ML-r²SCAN predicts that the Au–Mg antisite pair in Y2AuMg7 [P-4m2, tetragonal] (charge: 0) has a close anti-site pair energy of 0.07 eV.

ML-r²SCAN predicts that the Cr–Nb antisite pair in Nb2CrCu2Ni2Te8 [Pm-3, cubic] (charge: 0) has a close anti-site pair energy of 0.78 eV.

ML-r²SCAN predicts that Rh and P on each other's sites in LaRh6P4 [P-6m2] (charge: 0) has a close anti-site pair energy of 2.76 eV.

ML-r²SCAN gives the Mo–Sc antisite pair in Sc2MoO6 [C2/c, monoclinic] (charge: 0) a close anti-site pair energy of 1.71 eV.

ML-r²SCAN predicts that the C–N antisite pair in H43C24N5O6 [Amm2, orthorhombic] (charge: 0) has a close anti-site pair energy of 0.36 eV.

ML-r²SCAN predicts that the Ca–Nb antisite pair in CaNb2O4 [Pbcm, orthorhombic] (charge: 0) has a close anti-site pair energy of 6.80 eV.

ML-r²SCAN gives the As–Ti antisite pair in Ti2CAs [P63/mmc, hexagonal] (charge: 0) a close anti-site pair energy of 6.08 eV.

ML-r²SCAN predicts that Cu and Ti on each other's sites in TiCuSn [P-62m] (charge: 0) has a close anti-site pair energy of 1.22 eV.

ML-r2SCAN+U gives Gd and Fe on each other's sites in Gd3Fe2O7 [Cmc21] (charge: 0) a close anti-site pair energy of 1.90 eV.

ML-r2SCAN+U gives the V–La antisite pair in LaV3O6 [P212121, orthorhombic] (charge: 0) a close anti-site pair energy of 3.57 eV.

ML-r²SCAN gives the W–Nb antisite pair in NbWIrPt [Pmmm, orthorhombic] (charge: 0) a close anti-site pair energy of -0.02 eV.

ML-r²SCAN predicts that the Ni–Sr antisite pair in Sr3Ni4 [C2/m, monoclinic] (charge: 0) has a close anti-site pair energy of 3.18 eV.

ML-r²SCAN gives the Ag–Se antisite pair in AgSe2 [Pa-3, cubic] (charge: 0) a close anti-site pair energy of 1.53 eV.

ML-r²SCAN gives the Zn–In antisite pair in Mg2Zn2In3 [Cmmm, orthorhombic] (charge: 0) a close anti-site pair energy of 0.23 eV.

ML-r²SCAN predicts that the Ag–P antisite pair in Na2AgPS4 [Pmn21, orthorhombic] (charge: 0) has a close anti-site pair energy of 2.80 eV.

ML-r2SCAN+rVV10 gives Cd and Ga on each other's sites in CdGaSbSe [R3m] (charge: 0) a close anti-site pair energy of 1.01 eV.